AuO2 (space group P-6m2, No. 187); ML-r2SCAN; rigidity modulus 37.7 GPa
amorphous In0.61Sn0.23Si0.16O1.695; ML-r2SCAN (remark: a learned potential made the glass); dielectric constant κ (static) 13.8
Co2Si7Pd8Au7 (space group P-3m1, No. 164); ML-r2SCAN; estimated bandgap energy 0.00 eV
Ho2Te3 (space group R-3c, No. 167); ML-r2SCAN; isotropic average of the lattice thermal conductivity tensor at 300 K without isotopic disorder (phonon Boltzmann equation, r2SCAN meta-GGA) 2.68 W m⁻¹ K⁻¹
amorphous B0.64Sc0.36O1.5; ML-r2SCAN with HSE06's shift (remark: a learned potential made the glass; this method failed a lab check); estimated Tauc optical gap 6.14 eV
BiNa5S4 (space group Pmmn, No. 59); ML-r2SCAN; electron effective mass 0.81 m0
Ti3C2Cl2/SnSe2 monolayer junction; ML-r2SCAN+rVV10; work of separation without relaxation 0.23 J/m^2
Zn0.0625Mg0.9375S0.0625Se0.9375/Hg0.25Cd0.1875Mg0.5625S0.75Te0.25 on InP(001); ML-HSE06 + SOC (remark: this method failed a lab check); valence band discontinuity ΔEv (positive if higher in Zn0.0625Mg0.9375S0.0625Se0.9375) -0.81 eV